Estimates, from a fitted model

# ML-estimated band gap [electron volts]; ML-estimated rigidity modulus [GPa]
Cl$_6$K$_2$LuNa | 6.9 11.0
Cu$_{0.3008}$Ag$_{0.0192}$Bi$_2$Te$_3$ | 0.29 16.7
BaCoLaO$_4$ | 1.7 56
P2/c FeKO$_8$W$_2$ | 2.3 29.0
AgGdTe$_2$ | 1.1 21.2
CuZn2BS4 | 3.3 44.0
Cs2Se | 3.3 5.8
Ag$_2$As$_2$Se$_6$Sn | 1.3 14.4
BaMnTeF | 1.8 24.0
TiTl$_{0.9}$Cu$_{0.1}$S$_2$ | 0.9 22.0
H$_3$SSe$_4$Sn$_2$Tl | 1.7 8.5
Li$_2$HC$_3$N$_3$O$_3$ | 5.4 12.1
AgBr$_2$SbTe | 1.4 10.3
Cd0.7Ba0.3O | 2.7 42.2
Cl$_3$Nd$_3$O$_6$Te | 3.6 39.7
Cr$_2$GdKO$_8$ | 2.5 20.2
Cs2ZnO2 | 3.8 13.0
Cd0.96Hg0.04Te | 1.3 14.2
Zn$_{0.03}$Eu$_{0.97}$Se | 2.2 29.8
P4/nmm HSTb | 2.2 65
P2$_1$/c LaO$_6$SbSr$_2$ | 4.0 59
BiCdFO$_2$ | 3.1 28.4
PrTmTe3 | 0.80 25.0
Cu3O4P | 2.4 26.3